Surrogate-model predictions

At the estimated r²SCAN+rVV10 level, the SmRh(111)/YTaO4(001) interface (remark: this method failed a lab check: work of separation) shows a W_sep of 1.65 J/m2.
At the estimated r²SCAN+rVV10 level, the Na(110)/NaTmS2(0001) interface (remark: this method failed a lab check: work of separation) shows a W_sep of 0.64 J/m2.
At the estimated r²SCAN+rVV10 level, the CuZn(110)/CrB-type YSi(010) interface (remark: this method has passed no lab check, and failed one on pairs that react) shows a W_sep of 2.18 J/m2.
According to estimated r²SCAN+rVV10, the HoTl(111)/LaRh2(111) interface has a W_sep of 3.1 J/m2.